Learned estimates of DFT results (not simulated directly).

With ML-r2SCAN, we obtain for Y2Zn3Ga (space group Pmm2) a universal anisotropy index of 0.3.
Calculations on Ca2Ag3Mo2 (space group C2/m) with ML-r2SCAN yield a universal anisotropy index of 0.9.
With ML-r²SCAN+U, we obtain for SrAg2CoV2O8 (space group P-3, No. 147) a universal anisotropy index of 0.4.
With ML-r2SCAN, we obtain for the Hf-Y-Co compound HfY2Co (space group C2/m, No. 12) a universal anisotropy index of 0.4.
With ML-r2SCAN, we obtain for the Ga-Fe-Co-Pd compound Ga2Fe8Co3Pd8 (space group R-3m, No. 166) a universal anisotropy index of 2.2.
With ML-r2SCAN, we obtain for the Nb-In-Al compound Nb5In4Al (space group P4/mmm, No. 123) a universal anisotropy index of 1.2.
Calculations on RbSb5Se8 (space group Cm, No. 8) with ML-r2SCAN yield a universal anisotropy index of 1.3.
Calculations on the Hf-Zr-Ni compound Hf2ZrNi9 (space group P-3m1, No. 164) with ML-r2SCAN yield a universal anisotropy index of 0.19.
With ML-r2SCAN, we obtain for Pr2PtB6 (space group Amm2) a universal anisotropy index of 0.13.
With ML-r2SCAN, we obtain for the Ca-Mg-Nd compound CaMgNd2 (space group P4/mmm, No. 123) a universal anisotropy index of 1.9.
With ML-r2SCAN, we obtain for K2Ta8Te4O29 (space group Cc, No. 9) a universal anisotropy index of 0.6.
With ML-r2SCAN, we obtain for La3Al2C3 (space group P2/m) a universal anisotropy index of 1.1.
With ML-r2SCAN, we obtain for the Y-Rh-Ir-Sn compound Y2Rh3IrSn4 (space group P-4m2, No. 115) a universal anisotropy index of 0.5.
With ML-r²SCAN+rVV10, we obtain for Pb9H10O2 (space group P21, No. 4) a universal anisotropy index of 1.2.
Calculations on Y4Al9Zn2Fe9Ir2 (space group P1) with ML-r2SCAN yield a universal anisotropy index of 0.5.
Calculations on Zn3Cd2C3Se2S10 (space group R-3m, No. 166) with ML-r2SCAN yield a universal anisotropy index of 2.1.